Estimated by a model fitted to DFT

Compound	Functional	Remark	Ideal work of separation [J/m2]
cubic CoGa(110)/orthorhombic Ni₂Si(001) stack	ML-estimated r2SCAN+rVV10	-	3.14
Fm-3m Ir(100) on C2/m Ni3Sn4(100)	ML-estimated r2SCAN+rVV10	-	3.86
orthorhombic CaH₂(001)/loellingite FeAs₂(001) stack	ML-estimated r2SCAN+rVV10	-	1.36
tetragonal CoSn₂(100)/orthorhombic Rb₂PtS₂(011) stack	ML-estimated r2SCAN+rVV10	this method failed a lab check: work of separation	0.43
Fm-3m AcH2(110) on Pnma SrGd2O4(001)	ML-estimated r2SCAN+rVV10	this method failed a lab check: work of separation	1.07
hexagonal NbSe₂(0001)/cubic AuZn(110) stack	ML-estimated r2SCAN+rVV10	-	0.93
P63/mmc NiAs(10-10) on C2/m TaSb2(20-1)	ML-estimated r2SCAN+rVV10	-	1.34
cubic ScPtSb(100)/cubic SiC₂N₄(100) stack	ML-estimated r2SCAN+rVV10	-	1.81
R-3m Pt2Te3(0001) on Cmcm CrB(010)	ML-estimated r2SCAN+rVV10	-	2.09
tetragonal AlInAs₂(100) [zincblende (110)]/orthorhombic CaSnO₃(010) stack	ML-estimated r2SCAN+rVV10	-	1.55
hexagonal Nb₃Te₄(10-10)/rock-salt NbN(100) stack	ML-estimated r2SCAN+rVV10	-	1.43
R-3m Bi(0001) on P-6m2 WC(11-20)	ML-estimated r2SCAN+rVV10	-	1.64
hexagonal Ta₂AlC(0001)/orthorhombic MoP₂(010) stack	ML-estimated r2SCAN+rVV10	-	3.35
β-Li₃Sb(111)/rhombohedral Sr₃P₂O₈(0001) stack	ML-estimated r2SCAN+rVV10	-	0.94
CrSi2-type TaGe₂(0001)/bcc Cs(110) stack	ML-estimated r2SCAN+rVV10	-	0.98
P213 RhSi(100) on R-3m MgCN2(01-12)	ML-estimated r2SCAN+rVV10	this method failed a lab check: work of separation	0.63
rhombohedral HgIn(10-14)/hexagonal MoTe₂(0001) stack	ML-estimated r2SCAN+rVV10	this method failed a lab check: work of separation	0.49
chalcopyrite-type ZnSnSb₂(110)/cubic SrS(100) stack	ML-estimated r2SCAN+rVV10	-	0.41
hexagonal Tm(0001)/orthorhombic Mo₂C(010) stack	ML-estimated r2SCAN+rVV10	-	4.15
P213 FeSi(100) on Fm-3m NaF(100)	ML-estimated r2SCAN+rVV10	-	0.72
cubic Ir(111)/Mn5Si3-type Ti₅Si₃(0001) stack	ML-estimated r2SCAN+rVV10	-	5.76
Fm-3m Al(110) on Pa-3 MgTe2(100)	ML-estimated r2SCAN+rVV10	this method failed a lab check: work of separation	0.7
P6/mmm YCo5(10-10) on P63/mmc Ru(10-10)	ML-estimated r2SCAN+rVV10	-	4.5
cubic BaNbO₃(100)/tetragonal TiSb₂(110) stack	ML-estimated r2SCAN+rVV10	-	1.37